Values estimated by a neural network for materials that may not exist (not simulated directly).

## K2Na2SiS4 (space group No. 2)
ML-r²SCAN results
remark: without LO-TO splitting
top optical phonon: 526 cm⁻¹